# Estimates from a network trained on simulations for known or invented materials

Calculations on a MgTe/CdxMg1−xTe (x = 0.8125) heterostructure, pseudomorphic on InP(001) with ML-HSE06+SOC (remark: this method failed a lab check) yield an electron barrier from MgTe into Cd0.8125Mg0.1875Te of -0.64 eV. Calculations on the Al(111)/Pd-ended PdCoO2(0001) interface with ML-r2SCAN+rVV10 (remark: this method failed a lab check) yield an ideal work of separation of 5.14 J m-2. With ML-r2SCAN meta-GGA, we obtain for Ga16Sn7OsO32 (111) [Cm] (from the bulk band edges) an ionization potential (IP) of 4.78 eV. With ML-r2SCAN meta-GGA, we obtain for amorphous Si71Pt24Y5 oxide (remark: a learned potential made the glass) a formation energy E_f of -2.66 eV/atom.